Calculated results with some random noise added

| Crystal | Symmetry | System | Method | Remark | Result |
|---|---|---|---|---|---|
| Si | - | complex of Cl in an interstitial position and a substitutional Ge impurity | approximate HSE06 | - | transition level above valence band (+1/0) 1.3 eV |
| HfZrO4 | No. 7 | complex of Si on the Hf site and C on the O site, ordered alloy | approximate HSE06 | the host may rearrange around C_O–Si_Hf(+6); C_O–Si_Hf(+6) may not be converged | transition level above valence band (+6/+4) 1.88 eV |
| o-HfO2 | No. 29 | complex of Y on the Hf site and Si on the Hf site | approximate HSE06 | the host may rearrange around Si_Hf–Y_Hf(+1); the host may rearrange around Si_Hf–Y_Hf(+2) | transition level above valence band (+2/+1) 0.67 eV |